Estimates for ideal, clean interfaces

compound, functional, remark, interfacial work of separation [J m⁻²]
Pt(001) on Ni2Si(210) (Co2Si structure), estimated r²SCAN+rVV10, "this method has passed no lab check, and failed one on pairs that react", 4.45
Ta₅B₆(010) (Cmmm) grown on BAs(110) (F4̄3m), estimated r²SCAN+rVV10, this method failed a lab check: work of separation, 3.11
HfO₂(101̄) (P2₁/c) grown on KErTe₂(101̄1) (R3̄m), estimated r²SCAN+rVV10, -, 0.92
ScGe(111) (Cmcm) grown on P(010) (Cmce), estimated r²SCAN+rVV10, this method failed a lab check: work of separation, 0.93
SrTl(111) (Pm3̄m) grown on AlF₃(0001) (R3̄c), estimated r²SCAN+rVV10, this method failed a lab check: work of separation, 1.56
V₃S(100) (I4̄2m) grown on Na₄OI₂(001) (I4/mmm), estimated r²SCAN+rVV10, this method failed a lab check: work of separation, 0.76
Ti(101̄0) (P6₃/mmc) grown on InSe(0001) (R3m), estimated r²SCAN+rVV10, this method failed a lab check: work of separation, 2.3
Na(110) on MoB2(10−14) (rhombohedral MoB2 structure), estimated r²SCAN+rVV10, "this method has passed no lab check, and failed one on pairs that react", 1.59
Bi₂O₂Te(101) (I4/mmm) grown on RuSb₂(010) (Pnnm), estimated r²SCAN+rVV10, -, 0.4
Ga(010) on C(111) (diamond structure), estimated r²SCAN+rVV10, this method failed its lab check, 1.09
Ir₃Ge₇(110) (Im3̄m) grown on Ba₂SnO₄(001) (I4/mmm), estimated r²SCAN+rVV10, this method failed a lab check: work of separation, 0.96
Ta₂N(112̄1̄) (P3̄1m) grown on PdTe(0001) (P6₃/mmc), estimated r²SCAN+rVV10, -, 3.07
Pt(111) (Fm3̄m) grown on K₂PtCl₆(110) (Fm3̄m), estimated r²SCAN+rVV10, this method failed a lab check: work of separation, 0.64
Ni₂In₃(0001) (P3̄m1) grown on NaLuS₂(0001) (R3̄m), estimated r²SCAN+rVV10, this method failed a lab check: work of separation, 0.57
Cr(100) (Im3̄m) grown on Cu₂SiS₃(010) (Cc), estimated r²SCAN+rVV10, this method failed a lab check: work of separation, 2.36
Bi₂Ru₂O₇(111) (Fd3̄m) grown on Fe(111) (Im3̄m), estimated r²SCAN+rVV10, -, 2.75